Surrogate-model predictions:

When SrInTeN (Pca2_1, no. 29) is calculated with ML-r²SCAN, the mean lattice thermal conductivity with one isotope of each element at 300 K by the Boltzmann equation in r2SCAN is 2.24 W/(m K).
When Si0.125Ge0.875/Al0.25Ga0.75As0.5P0.5 on Si0.5Ge0.5(001) is calculated with ML-HSE06 with spin–orbit coupling (remark: this method failed a lab check), the hole barrier from the first layer into the second is 0.90 eV.
We ran ML-r²SCAN+rVV10 on a PaOBr3(001) [C2/m]/Ga2Se3(010) [Cc] stack (remark: this method failed a lab check) and found that its work of separation is 0.17 J/m².
We ran ML-GGA-PBEsol on LiTaAg (Cmcm, no. 63) and found that its shear modulus is 33.7 GPa.